Properties predicted by machine learning for materials that may not exist

At the ML-r²SCAN level, La5ZnCuSn8Rh in R-3m shows a formation enthalpy of -0.72 eV per atom.